Estimates, from a fitted model

Columns: ML-estimated enthalpy of formation [eV/atom]; ML-estimated thermal conductivity λ [W/(m K)]
Ga₃As₁₂Rh₂₂ is -0.54 5.0
lutetium(III) selenide is -2.0 3.08
Sr₃Sc₂WO₉ is -3.3 3.34
K₈GeO₆ is -1.7 1.40
SnW₃ is 0.18 31.5
Rb₃SrCl₅O₁₈ is -0.8 1.03
CdGa2I8 is -0.63 0.56
KInCl₄ is -1.7 1.08
Ta₇C₃ is -0.65 47.8
CsPb₃ is -0.24 4.65
Ta0.75V0.25 is -0.02 25.9
trilithium heptaphosphide is -0.44 4.32
InTi₂ is -0.22 8.6
Pt3Ir is 0.06 53
Ni3O is -0.45 24.2
ZrAlPt2 is -1.1 13.5
IrSO₅ is -1.1 6.1
Co₂PHO₅ is -1.8 3.37
Hf3P4 is -1.2 5.2
Hf₆As₅ is -1.1 5.3
GeNi2Te4 is -0.24 9.5
YGa3 is -0.59 41.8
NbAg3F8 (I4/mmm) is -2.2 0.52
LiSe is -1.0 1.60
Sb3Se4 (R-3m) is -0.23 2.96
Tb₄N₅ is -1.6 4.39
Li₂BeMoS₅ is -1.0 3.14
K₃NO₃S is -1.6 1.11
ScAs3S9 is -0.47 1.79
CrSe₃ (R3̄, #148) is -0.48 2.37
V₂Sn₅ is -0.08 2.17
TaI5 is -0.47 0.69